Approximate values: calculated results with some random noise added.

Note on W migration by the vacancy mechanism in Ru (P63/mmc, hcp, on Ru's site, paired with a vacancy of Ru): 3D migration energy barrier E_m with approximate r2SCAN is 2.51 eV.
Approximate HSE06 puts the migration energy for two-dimensional diffusion in the (1 0 0) plane for interstitial silver diffusion in hafnium dioxide (HfO2) (No. 14, monoclinic, q = +2, unpaired electrons: 1) at 2.84 eV.
In the approximate HSE06 description of interstitial cobalt diffusion in lithium metatantalate (LiTaO3) (No. 161, rhombohedral, q = +1, unpaired electrons: 2), the migration energy for two-dimensional diffusion in the (0 0 1) plane is about 1.07 eV.
At the approximate r2SCAN level, the migration energy for two-dimensional diffusion in the (0 0 1) plane for Ta migration by the interstitial mechanism in SiC (P63mc, 4H, charge 0, unpaired electrons: 1) is 2.14 eV.
The approximate r2SCAN prediction for the 3D migration energy barrier E_m of oxygen-vacancy-assisted migration of oxygen-site sulfur in strontium titanium oxide (SrTiO3) (No. 140, tetragonal, q = +2) is 1.33 eV.
For Co migration by the interstitial mechanism in ZnS (F-43m, zinc-blende, charge +2, unpaired electrons: 3), the approximate r2SCAN 3D migration energy barrier E_m is 0.8 eV.
Approximate HSE06 predicts the migration energy for two-dimensional diffusion in the (0 0 1) plane for nitrogen-vacancy-assisted migration of nitrogen-site arsenic in boron nitride (BN) (No. 194, hexagonal, q = +1) to be about 5.42 eV.
Approximate r2SCAN puts the migration barrier height along [0 1 0] for oxygen-vacancy-assisted migration of oxygen-site nitrogen in hafnium orthosilicate (HfSiO4) (No. 141, zircon-type, q = -1) (remark: At the highest saddle the closed shell isn't the lowest electronic state) at about 4.68 eV.
This section concerns interstitial antimony diffusion in yttrium(III) oxide (Y2O3) (No. 206, bixbyite, q = -1), whose 3D migration energy barrier E_m in approximate HSE06 is 1.80 eV.
We consider interstitial potassium diffusion in carborundum (SiC) (No. 186, 4H, q = +1) (remark: r2SCAN's barrier changed by -0.42 eV from the smaller supercell to the larger, so it may not be converged in the cell's size; At the highest saddle the closed shell isn't the lowest electronic state), for which the approximate HSE06 migration energy for two-dimensional diffusion in the (0 0 1) plane is about 1.7 eV.
Property: migration energy for two-dimensional diffusion in the (0 0 1) plane; system: interstitial phosphorus diffusion in carborundum (SiC) (No. 186, 4H, q = -1); approximate r2SCAN value: about 1.6 eV.
Applied to O migration by the interstitial mechanism in CaF2 (Fm-3m, fluorite-type, charge 0), approximate HSE06 gives the 3D migration energy barrier E_m as 0.43 eV.
Going by approximate r2SCAN, the migration energy for two-dimensional diffusion in the (0 0 1) plane for interstitial zirconium diffusion in ordered In0.5Ga0.5As (No. 115, ordered zinc-blende, q = +2) should be about 1.83 eV.
With the approximate HSE06 functional, the 3D migration energy barrier E_m for interstitial sulfur diffusion in aluminium nitride (AlN) (No. 186, wurtzite, q = 0) works out to 1.48 eV.
In the case of carbon-vacancy-assisted migration of carbon-site boron in titanium monocarbide (TiC) (No. 225, rock-salt), the 3D migration energy barrier E_m from approximate r2SCAN is 2.1 eV.
For magnesium-vacancy-assisted migration of magnesium-site sodium in magnesia (MgO) (No. 225, rock-salt, q = -3) (remark: The guest and the vacancy have formal charges of one sign, so they may repel, and be kept together only by the definition), the 3D migration energy barrier E_m at the approximate r2SCAN level of theory is about 1.48 eV.
For interstitial zirconium diffusion in gallium(III) arsenide (GaAs) (No. 216, zinc-blende, q = +2, unpaired electrons: 2) (remark: The search reached its limit of time before it had tried every likely hop, so a lower path is likelier than usual; If the spin changes on the way, to 0 unpaired electrons, the barrier in r2SCAN could be as low as 1.20 eV; If the spin changes on the way, to 0 unpaired electrons, the barrier in HSE06 could be as low as 1.32 eV), the approximate HSE06 3D migration energy barrier E_m is about 2.2 eV.
System: interstitial lithium diffusion in zirconium oxide (ZrO2) (No. 14, monoclinic, q = +1); functional: approximate r2SCAN; migration energy for two-dimensional diffusion in the (1 0 0) plane: 1.04 eV.
